# Learned estimates of DFT results for real and hypothetical materials

Task: estimate the ML-r2SCAN result for Y2BeC2 (I4/mmm).
Answer: shear modulus 55 GPa

Q: What does ML-PBE0 give for Sc on Al's site in Al2O3 (R-3c) (remark: further charges may be stable)?
A: The acceptor level (0/−1) above Ev is 7.57 eV.